Rough figures, taken from calculations and perturbed at random.

Note that the approximate r²SCAN activation barrier for migration along the (1 0 0) plane (upper bound) for Be hopping between interstitial positions in monoclinic HfO2 (P21/c, monoclinic, charge state +2) is about 0.35 eV.
Note that the approximate r²SCAN upper limit on E_mig for 3D diffusion for Ni hopping between interstitial positions in bulk 2H-WSe2 (P63/mmc, hexagonal, charge state 0) is 2.93 eV.
The approximate r²SCAN value of the activation barrier for migration along the (0 1 0) plane (upper bound) for Hf hopping between interstitial positions in monoclinic ZrO2 (P21/c, monoclinic, charge state +2) is about 2.6 eV.
Note that the approximate r²SCAN activation barrier for migration along the (2 0 -1) plane (upper bound) for B migration by the vacancy mechanism in Ga2O3 (C2/m, β-phase, on Ga's site, paired with a vacancy of Ga, charge -3) is 3.27 eV.
For a system consisting of migration of the O_C–V_C pair in 4H-SiC (P63mc, hexagonal, charge state 0), the approximate r²SCAN upper limit on E_mig for 3D diffusion is about 4.91 eV.
